Machine-learning estimates, not calculations

At the ML-predicted HSE06 hybrid DFT level, a pair made of a vacant Hf site and Hf-site Ag in ordered Hf₀.₅Zr₀.₅O₂ (space group #7) (an ordered alloy) shows a binding energy (positive if they attract) (between neutral defects) of 1.22 eV.
At the ML-estimated HSE06 hybrid DFT level, F-vacancy-assisted migration of F-site Se in orthorhombic yttrium(III) fluoride (charge state -2) shows a migration barrier of 2.12 eV.
According to surrogate HSE06 hybrid DFT, Al on Mg's site next to C on Mg's site in MgO (space group Fm-3m) (remark: shallow levels aren't counted) has a transition level above valence band (0/-1) of 5.15 eV.
According to ML-HSE06 hybrid DFT, interstitial Cu next to interstitial F in α-quartz SiO2 (space group P3221) has a binding energy (positive if they attract) (Cu_i(+1) + F_i(0) → Cu_i–F_i(+1)) of 1.93 eV.
According to ML-predicted HSE06 hybrid DFT, a pair made of a Si substitutional and an In substitutional in germanium (Ge) has a binding energy (positive if they attract) (In_Ge(-1) + Si_Ge(0) → In_Ge–Si_Ge(-1)) of 0 eV.
At the ML-HSE06 hybrid DFT level, a pair made of a F interstitial defect and a Pd substitutional in elemental silicon (Si) shows a binding energy (positive if they attract) (between neutral defects) of 1.34 eV.
At the ML-estimated HSE06 hybrid DFT level, a pair made of a Co interstitial defect and a vacant O site in monoclinic hafnium(IV) oxide (space group #14) shows a binding energy (positive if they attract) (v_O(0) + Co_i(+1) → v_O–Co_i(+1)) of 1.16 eV.
According to ML-estimated HSE06 hybrid DFT, Be on C's site next to Na on C's site in C (space group Fd-3m) has a binding energy (positive if they attract) (Be_C(-1) + Na_C(-1) → Be_C–Na_C(-2)) of 4.3 eV.
According to estimated r2SCAN meta-GGA, Be-vacancy-assisted migration of Be-site La in wurtzite beryllium monoxide (charge state -1) has a migration barrier of 2.59 eV.
According to estimated r2SCAN meta-GGA, In migration by the interstitial mechanism in ZrO2 (space group P42/nmc) (tetragonal, charge +1) has a migration barrier of 1.4 eV.
According to estimated HSE06 hybrid DFT, interstitial Cu next to interstitial Ga in beta-Ga2O3 (space group C2/m) has a binding energy (positive if they attract) (between neutral defects) of 1.21 eV.
At the estimated HSE06 hybrid DFT level, Al on Si's site next to interstitial Cu in 4H-SiC (space group P63mc) shows a binding energy (positive if they attract) (between neutral defects) of 3.41 eV.
At the ML-HSE06 hybrid DFT level, Cl migration by the vacancy mechanism in Al2O3 (space group C2/m) (θ-phase, on O's site, paired with a vacancy of O, charge -1) shows a migration barrier of 4.67 eV.
At the ML-HSE06 hybrid DFT level, W hopping between interstitial positions in α-quartz germanium(IV) oxide (charge state 0) shows a migration barrier of 1.66 eV.
At the surrogate HSE06 hybrid DFT level, a pair made of a Ni interstitial defect and Zn-site Re in zinc monoxide (ZnO) (remark: shallow levels aren't counted) shows a transition level above valence band (+2/+1) of 1.87 eV.
According to estimated HSE06 hybrid DFT, a pair made of a F interstitial defect and In-site Ca in indium gallium zinc oxide (InGaZnO₄) (space group #10) (an ordered alloy) (remark: shallow levels aren't counted) has a transition level below conduction band (-1/-2) of 1.53 eV.
According to ML-predicted HSE06 hybrid DFT, a pair made of a Cu interstitial defect and Hf-site Sr in hafnon (hafnium(IV) silicate) has a binding energy (positive if they attract) (Sr_Hf(0) + Cu_i(+2) → Sr_Hf–Cu_i(+2)) of 1.23 eV.
According to ML-HSE06 hybrid DFT, a pair made of a Co interstitial defect and P-site O in indium monophosphide (InP) (remark: shallow levels aren't counted) has a transition level above valence band (+1/0) of 0.99 eV.
According to surrogate HSE06 hybrid DFT, a pair made of a N interstitial defect and a vacant Te site in cadmium(II) telluride (CdTe) (remark: shallow levels aren't counted) has a transition level below conduction band (+1/-1) of 0.2 eV.
According to surrogate HSE06 hybrid DFT, Si on B's site next to Sn on B's site in BN (space group F-43m) has a binding energy (positive if they attract) (Si_B(+1) + Sn_B(-1) → Si_B–Sn_B(0)) of 1.11 eV.
According to surrogate HSE06 hybrid DFT, a pair made of a Na interstitial defect and O-site P in red copper oxide (Cu₂O) (space group #224) (remark: shallow levels aren't counted) has a transition level above valence band (+1/0) of 0.23 eV.
According to ML-predicted r2SCAN meta-GGA, In hopping between interstitial positions in zinc telluride (ZnTe) (charge state +1) has a migration barrier of 1.05 eV.
At the ML-estimated r2SCAN meta-GGA level, Pd hopping between interstitial positions in orthorhombic disilicon dinitride oxide (charge state +2) shows a migration barrier of 0.56 eV.
According to surrogate HSE06 hybrid DFT, a vacancy of S next to interstitial Cl in 2H-WS2 (space group P63/mmc) has a binding energy (positive if they attract) (v_S(0) + Cl_i(0) → v_S–Cl_i(0)) of 1.89 eV.
According to surrogate HSE06 hybrid DFT, a pair made of a Ni interstitial defect and a N interstitial defect in alpha-calcium difluoride has a binding energy (positive if they attract) (N_i(0) + Ni_i(+1) → N_i–Ni_i(+1)) of 1.12 eV.
At the ML-predicted HSE06 hybrid DFT level, Al on Ga's site next to Ga on As's site in zinc-blende GaAs (space group F-43m) shows a binding energy (positive if they attract) (between neutral defects) of 0.23 eV.
According to ML-HSE06 hybrid DFT, a pair made of Y-site Mg and Y-site Al in cubic yttrium sesquioxide (space group #206) has a binding energy (positive if they attract) (between neutral defects) of 0.56 eV.
At the ML-HSE06 hybrid DFT level, a pair made of O-site Se and O-site I in tetragonal rutile tin(IV) oxide shows a binding energy (positive if they attract) (I_O(+1) + Se_O(+2) → I_O–Se_O(+3)) of 0.12 eV.
According to ML-predicted r2SCAN meta-GGA, As migration by the vacancy mechanism in Co (space group P63/mmc) (hcp, on Co's site, paired with a vacancy of Co) has a migration barrier of 0.78 eV.
At the surrogate HSE06 hybrid DFT level, interstitial Be next to interstitial Ni in rhombohedral LaAlO3 (space group R-3c) shows a binding energy (positive if they attract) (Fermi level at the conduction band's bottom) of 0.58 eV.
According to ML-r2SCAN meta-GGA, F hopping between interstitial positions in rock-salt titanium(IV) carbide has a migration barrier of 2.72 eV.
At the surrogate HSE06 hybrid DFT level, a pair made of Ge-site Ga and Si-site B in zinc-blende Si₀.₅Ge₀.₅ (space group #216) (an ordered alloy) shows a binding energy (positive if they attract) (between neutral defects) of -0.5 eV.